{"compound": "Cu(111) deposited on InTaO₄(1̄11) (wolframite structure)", "method": "ML-r2SCAN+rVV10 with HSE06 band edges", "E_c − E_F at the interface [eV]": 2.1}
{"compound": "Cu(001) deposited on ScPO₄(100) (zircon structure)", "method": "ML-r2SCAN+rVV10 with HSE06 band edges", "E_c − E_F at the interface [eV]": 2.0}
{"compound": "Co(0001) deposited on Ga₂O₃(112̄0) (corundum structure)", "method": "ML-r2SCAN+rVV10 with HSE06 band edges", "E_c − E_F at the interface [eV]": 0.9}
{"compound": "TiAl(101) deposited on Nb₂O₅(110) (B-type pentoxide structure)", "method": "ML-r2SCAN+rVV10 with HSE06 band edges", "E_c − E_F at the interface [eV]": 0.3}
{"compound": "Rh(111) deposited on BaWO₄(101) (scheelite structure)", "method": "ML-r2SCAN+rVV10 with HSE06 band edges", "E_c − E_F at the interface [eV]": 2.7}
{"compound": "Sn(100) deposited on MgF₂(100) (rutile structure)", "method": "ML-r2SCAN+rVV10 with HSE06 band edges", "E_c − E_F at the interface [eV]": 2.3}
{"compound": "Nb(110) deposited on YF₃(111) (β-YF3 structure)", "method": "ML-r2SCAN+rVV10 with HSE06 band edges", "E_c − E_F at the interface [eV]": 3.4}
{"compound": "Sn(100) deposited on Bi₂O₃(1̄01) (bismite structure)", "method": "ML-r2SCAN+rVV10 with HSE06 band edges", "E_c − E_F at the interface [eV]": 1.3}